Estimated by a model fitted to DFT

At the surrogate r2SCAN+rVV10 level, tetragonal MnAl(201) on top of rhombohedral MgCN2(01-12) (remark: this method failed a lab check: work of separation) shows a work of separation (WoS) of 0.63 J m⁻². According to surrogate r2SCAN+rVV10, orthorhombic Pd3S(111) on top of trigonal CaMg2As2(10-11) (remark: this method failed a lab check: work of separation) has a work of separation (WoS) of 1.93 J m⁻². According to surrogate r2SCAN+rVV10, cubic YZn(110) on top of rhombohedral Sb2Te3(0001) (remark: this method failed a lab check: work of separation) has a work of separation (WoS) of 1.73 J m⁻². At the surrogate r2SCAN+rVV10 level, I-4 Zr3Te(110) on P42/mnm SnO2(100) (remark: this method failed a lab check: work of separation) shows a work of separation (WoS) of 5.35 J m⁻². According to surrogate r2SCAN+rVV10, face-centered cubic Al(110) on top of rhombohedral Bi2Te2Se(0001) (remark: this method failed a lab check: work of separation) has a work of separation (WoS) of 0.47 J m⁻². According to surrogate r2SCAN+rVV10, cubic PtAl(110) on top of monoclinic TaON(100) (remark: this method failed a lab check: work of separation) has a work of separation (WoS) of 1.93 J m⁻². According to surrogate r2SCAN+rVV10, P-3m1 Ta2C(0001) on P63/m LaBr3(11-20) (remark: this method failed a lab check: work of separation) has a work of separation (WoS) of 0.7 J m⁻². According to surrogate r2SCAN+rVV10, tetragonal HfSiS(001) on top of tetragonal CuAl2(110) has a work of separation (WoS) of 0.61 J m⁻². At the surrogate r2SCAN+rVV10 level, antifluorite Rh2P(111) on top of tetragonal Ta2Si(211) shows a work of separation (WoS) of 3.64 J m⁻². At the surrogate r2SCAN+rVV10 level, tetragonal TiAl(101) on top of tetragonal Ba2SnO4(001) (remark: this method failed a lab check: work of separation) shows a work of separation (WoS) of 1.2 J m⁻². At the surrogate r2SCAN+rVV10 level, face-centered cubic Pt(111) on top of cubic FeNi3(100) shows a work of separation (WoS) of 5.38 J m⁻². According to surrogate r2SCAN+rVV10, hexagonal Sc5Si3(10-10) on top of NaCl-type KI(110) (remark: this method failed a lab check: work of separation) has a work of separation (WoS) of 0.56 J m⁻². According to surrogate r2SCAN+rVV10, marcasite-type NiSb2(010) on top of trigonal Ag2BaS2(0001) (remark: this method failed a lab check: work of separation) has a work of separation (WoS) of 0.74 J m⁻². According to surrogate r2SCAN+rVV10, the N-terminated ε-Fe2N-type Ta2N(0001)–Tl(0001) interface (remark: this method has passed no lab check, and failed one on pairs that react) has an interfacial cleavage energy of 0.95 J m⁻². At the surrogate r2SCAN+rVV10 level, P63/mmc NiSb(10-10) on P63/mmc Ti(0001) shows a work of separation (WoS) of 3.14 J m⁻². At the surrogate r2SCAN+rVV10 level, C2/m Nb6C5(021) on Pnma MoO3(100) (remark: this method failed a lab check: work of separation) shows a work of separation (WoS) of 1.91 J m⁻².